- Au3PtInBa (P-6m2, #187): ML-r²SCAN reflection dip wavelength λ_dip 485 nm
- La2SrSi2 (P4/mbm, #127): ML-r²SCAN reflection dip wavelength λ_dip 547 nm
- Cu3Mg4As (Pbcn, #60): ML-r²SCAN reflection dip wavelength λ_dip 541 nm
- InAgCa (P-62m, #189): ML-r²SCAN reflection dip wavelength λ_dip 490 nm
- Au2Ni6Co7FeMg2La2 (P-43m, #215): ML-r²SCAN reflection dip wavelength λ_dip 498 nm
- ReAl2Mn3B6 (Amm2, #38): ML-r²SCAN reflection dip wavelength λ_dip 522 nm
- SrCu3Si3Pt (P63/mmc, #194): ML-r²SCAN reflection dip wavelength λ_dip 521 nm
- Pt7Se11 (C2/m, #12): ML-r²SCAN reflection dip wavelength λ_dip 595 nm
- Rh2PtIr2Zr2Hf (F-43m, #216): ML-r²SCAN reflection dip wavelength λ_dip 498 nm
- La5Ge3N (P63/mcm, #193): ML-r²SCAN reflection dip wavelength λ_dip 639 nm
- Zn6TiSc5 (Cmmm, #65): ML-r²SCAN reflection dip wavelength λ_dip 441 nm
- Zn6Cu6Sr (Immm, #71): ML-r²SCAN reflection dip wavelength λ_dip 445 nm
- SrSc3In2S6 (P-1): ML-r²SCAN+rVV10 reflection dip wavelength λ_dip 578 nm
- SrCoSb14Ir4 (P-1): ML-r²SCAN reflection dip wavelength λ_dip 544 nm
- WTaC (P4/nmm, #129): ML-r²SCAN reflection dip wavelength λ_dip 476 nm
- Y6In5Sn (Immm): ML-r²SCAN reflection dip wavelength λ_dip 573 nm
- Zn3Pt7 (C2/m, #12): ML-r²SCAN reflection dip wavelength λ_dip 601 nm
- Ca4MgGe5Pd2Ru4 (P4/mmm): ML-r²SCAN reflection dip wavelength λ_dip 458 nm
- Pt6ZnAlHf4 (Imma, #74): ML-r²SCAN reflection dip wavelength λ_dip 439 nm
- HfZrV6Cu6Rh10 (Cm): ML-r²SCAN reflection dip wavelength λ_dip 538 nm
- Y2VFe (P4/mmm): ML-r²SCAN reflection dip wavelength λ_dip 491 nm
- Al7AuBa2 (P4mm, #99): ML-r²SCAN reflection dip wavelength λ_dip 534 nm
- Sr2Pt3Sn2 (R-3m): ML-r²SCAN reflection dip wavelength λ_dip 440 nm
- Cr3PdTe6 (P-31c, #163): ML-r²SCAN reflection dip wavelength λ_dip 566 nm